Rough figures, taken from calculations and perturbed at random.

As for a carbon–lithium defect pair (C(N)–Li(Al)) in AlN (aluminium nitride) (remark: C_N–Li_Al(+4) can rearrange into a lower defect; C_N–Li_Al(+4) may not be converged; C_N–Li_Al(+3) can rearrange into a lower defect; C_N–Li_Al can rearrange into a lower defect), the transition level below conduction band (+4/+3) with approximate HSE06 comes out at 4.89 eV.
Note on a gallium–niobium defect pair (Ga(Ti)–Nb(Ti)) in rutile titanium(IV) oxide (remark: sensitive to the host's soft mode): transition level below conduction band (+1/0) with approximate HSE06 is about 2.78 eV.
Approximate HSE06 | a vacancy–lithium defect pair (Vac(Si)–Li(i)) in Si (elemental silicon) (remark: the atom fills the vacancy) | transition level below conduction band (-1/-2) | about 0.48 eV
In this work, the transition level below conduction band (+1/0) for a hydrogen–nitrogen defect pair (H(i)–N(i)) in GaN (gallium mononitride) at the approximate HSE06 level is about 1.5 eV.
The approximate HSE06 result for the transition level below conduction band (0/-1) of an aluminum–strontium defect pair (Al(La)–Sr(La)) in hexagonal lanthanum sesquioxide (P-3m1) is about 4.5 eV.
The predicted transition level below conduction band (+4/+3) for a carbon–germanium defect pair (C(O)–Ge(Al)) in alpha-aluminum(III) oxide (R-3c) (remark: C_O–Ge_Al(+4) may not be converged; C_O–Ge_Al(+3) has rearranged away from the named sites; the host may rearrange around C_O–Ge_Al(+4)), using approximate HSE06, is about 7.4 eV.
For Ga on In's site next to interstitial O in bixbyite In2O3 (Ia-3) (remark: Ga_In–O_i(-2) is lower with its parts further apart; at or just beyond a band edge in HSE06), approximate HSE06 gives the transition level below conduction band (0/-2) as about -0.4 eV.
For the transition level below conduction band (0/-1) for Al on Hf's site next to Zr on Hf's site in HfO2 (Pca21), the approximate HSE06 value is 5.0 eV.
Question: For a sulfur–tungsten defect pair (S(O)–W(Hf)) in monoclinic hafnium(IV) oxide (P2_1/c) (remark: a level of S_O–W_Hf may be missing), what is the transition level below conduction band (+4/+2) in approximate HSE06? Answer: 4.4 eV.
The predicted transition level below conduction band (+2/+1) for C on O's site next to C on O's site in α-Al2O3 (R-3c) (remark: a level of C_O–C_O may be missing), using approximate HSE06, is 4.60 eV.
If approximate HSE06 is used for C on O's site next to C on O's site in HfO2 (Pca21) (remark: a level of C_O–C_O may be missing), the resulting transition level below conduction band (-1/-2) is about 2.01 eV.
The table lists the approximate HSE06 transition level below conduction band (+1/0) for a lanthanum–titanium defect pair (La(Zr)–Ti(Zr)) in baddeleyite (zirconium(IV) oxide) (remark: the host may rearrange around La_Zr–Ti_Zr(+1)) as 4.49 eV.
For a gallium–gallium defect pair (Ga(Mg)–Ga(Mg)) in MgO (magnesium monoxide), approximate HSE06 gives the transition level below conduction band (0/-2) as about 0.91 eV.
Our approximate HSE06 estimate of the transition level below conduction band (+3/+2) for As on Si's site next to a vacancy of O in alpha-quartz SiO2 (P3221) (remark: As_Si–v_O(+3) may not be converged; the host may rearrange around As_Si–v_O(+2); As_Si–v_O(+2) may not be converged; at or just beyond a band edge in HSE06) is 8.32 eV.
System: a vacancy–hydrogen defect pair (Vac(O)–H(i)) in cubic scandium sesquioxide (remark: the atom fills the vacancy); functional: approximate HSE06; transition level below conduction band (0/-1): about 0.35 eV.
For the transition level below conduction band (+1/0) for a silicon–titanium defect pair (Si(C)–Ti(Si)) in 4H-carborundum (P6_3mc), the approximate HSE06 value is 2.33 eV.
